Predictions of a model fitted to DFT:

ML-r2SCAN+rVV10 with HSE06 band edges gives P vacancy in C28P16Cu2FeN12 (space group P-1) (remark: further charges may be stable) an E(+/0) - E_VBM of 0.20 eV.
ML-r2SCAN+rVV10 gives Al and In on each other's sites in AlIn3Sb4 (space group P-43m, No. 215) (charge: 0) a total energy change on exchanging the positions of two nearby atoms of -0.05 eV.
ML-r2SCAN+rVV10 predicts that monolayer ZrS2 on 1T-TaS2 has a rigid work of separation of 0.25 J/m^2.
ML-HSE06 gives interstitial H in Ca3WO6 (space group R-3) (remark: further charges may be stable) an E(+/0) - E_VBM of 3.79 eV.
ML-HSE06 predicts that LaGdO4(010) (space group C2/c, No. 15) (from the bulk band edges) has a VBM depth below vacuum of 5.99 eV.
ML-r2SCAN+rVV10 with HSE06 band edges predicts that a Pt(100) (Fm-3m)/Sc2Te3(001) (Fddd) stack (remark: this method failed a lab check) has a Schottky barrier to the conduction band of 0.25 eV.
ML-r2SCAN+rVV10 gives MoSSe monolayer (Se side down) on a Pb(100) electrode a rigid work of separation of 0.38 J/m^2.
ML-r2SCAN predicts that ZnCa10Si5N14 (space group P212121, No. 19) has a K_0 of 116 GPa.
ML-r2SCAN+rVV10 gives a-ZrTiScAlOx (Zr:Ti:Sc:Al = 38:36:19:7) (remark: a learned potential made the glass) a ΔE_f of -3.54 eV per atom.
ML-r2SCAN+U predicts that Nb2Mn2O7(110) (space group C2/m, No. 12) has a VBM depth below vacuum of 6.31 eV.
ML-HSE06+SOC gives the Ga0.75In0.25N/Ga0.9375Al0.0625N interface on GaN(0001) (remark: this method failed a lab check) a conduction band offset (Al0.0625Ga0.9375N relative to In0.25Ga0.75N) of 0.74 eV.
ML-PBEsol predicts that TiPdSb (space group F-43m) has an electrical resistivity at 300 K of 118 μΩ-cm.